ML-r²SCAN predicts that Ni2Os3(10-12) (P-3m1) has an E_surf of 2.66 J/m2. ML-r2SCAN+U gives the (131) face of FeTaO4 (iron(III) tantalate) (Cmmm) an E_surf of 1.06 J/m2. ML-r²SCAN predicts that Li4CaAl2(001) (I4/mmm) has an E_surf of 0.62 J/m2. ML-r²SCAN gives Sc5AsS5(401) (C2/m) an E_surf of 0.63 J/m2.